compound, functional, remark, electron barrier [eV]
hexagonal Ti(0001) contact on As₂Th₄O₁₁(100) (C2/c), ML-r2SCAN+rVV10 with HSE06 band edges, this method failed a lab check, 1.13
fcc Au(111) contact on tetragonal LaOBr(001), ML-r2SCAN+rVV10 with HSE06 band edges, this method failed a lab check, 2.00
cubic NbN(100) contact on orthorhombic GeSe(100), ML-r2SCAN+rVV10 with HSE06 band edges, this method failed a lab check, 0.19
cubic TaC(100) contact on monoclinic ZnSiO₃(100), ML-r2SCAN+rVV10 with HSE06 band edges, this method failed a lab check, 1.52
P63/mmc Nb2AlC(10-10) on Cmce KO(111), ML-r2SCAN+rVV10 with HSE06 band edges, this method failed a lab check, 2.96
hexagonal Ti₂GaC(0001) contact on α-Li₃N(10-10), ML-r2SCAN+rVV10 with HSE06 band edges, this method failed a lab check, 0.08
orthorhombic perovskite SrRuO₃(101) contact on tetragonal GeO₂(100), ML-r2SCAN+rVV10 with HSE06 band edges, this method failed a lab check, 0.45
cubic NdB₆(111) contact on cubic InSb(110), ML-r2SCAN+rVV10 with HSE06 band edges, this method failed a lab check; 4f levels left out, -0.20
tetragonal MoO₂(100) contact on cubic SrN₂O₆(111), ML-r2SCAN+rVV10 with HSE06 band edges, this method failed a lab check, 1.94
L12 VRh₃(100) contact on orthorhombic Bi₂SiO₅(100), ML-r2SCAN+rVV10 with HSE06 band edges, this method failed a lab check, 1.29
tetragonal PdHg(110) contact on orthorhombic In₄Te₃(010), ML-r2SCAN+rVV10 with HSE06 band edges, this method failed a lab check, 0.27
"rhombohedral Ti₂O₃(0001) contact on hexagonal AlN(10-10), lattice match 4", ML-r2SCAN+rVV10 with HSE06 band edges, this method failed a lab check, 2.30
hexagonal Ti(0001) contact on tetragonal La₂Pd₂O₅(100), ML-r2SCAN+rVV10 with HSE06 band edges, this method failed a lab check, 0.74
Im-3m K(100) on F-43m ZnSe(100), ML-r2SCAN+rVV10 with HSE06 band edges, this method failed a lab check, 0.36
hexagonal NiSb(10-11) contact on tetragonal Ba₂CaWO₆(110), ML-r2SCAN+rVV10 with HSE06 band edges, this method failed a lab check, 0.92
cubic Ir(111) contact on trigonal SrGeTeO₆(11-20), ML-r2SCAN+rVV10 with HSE06 band edges, this method failed a lab check, 1.87
hexagonal MoC(10-10) contact on monoclinic Y₂SiO₅(10-1), ML-r2SCAN+rVV10 with HSE06 band edges, this method failed a lab check, 2.96
hexagonal Nb₄AlC₃(0001) contact on trigonal MgAl₂C₂(0001), ML-r2SCAN+rVV10 with HSE06 band edges, this method failed a lab check, 1.34
hexagonal AuSn(10-11) contact on olivine-type BeAl₂O₄(100), ML-r2SCAN+rVV10 with HSE06 band edges, this method failed a lab check, 5.09
tetragonal CoPt(100) contact on cubic Ca₃BiN(110), ML-r2SCAN+rVV10 with HSE06 band edges, this method failed a lab check, 0.78
ZrSi2-type HfGe₂(010) contact on monoclinic Y₂SiO₅(11-1), ML-r2SCAN+rVV10 with HSE06 band edges, this method failed a lab check, 1.76
orthorhombic Mo₂C(101) contact on orthorhombic SiSe₂(100), ML-r2SCAN+rVV10 with HSE06 band edges, this method failed a lab check, 0.99
Pnma NiGe(101) on Cm AlGa3N4(010) [wurtzite (11-20)], ML-r2SCAN+rVV10 with HSE06 band edges, this method failed a lab check, 1.57
Fm-3m ZrN(100) on R-3 BiI3(0001), ML-r2SCAN+rVV10 with HSE06 band edges, this method failed a lab check, -0.09